Calculated results with some random noise added

At the approximate r2SCAN level, Sb_Si–V_Si pair in charge state +1 in 3C-SiC (unpaired electrons: 2) shows a diffusion barrier (in all three dimensions) of 5.85 eV.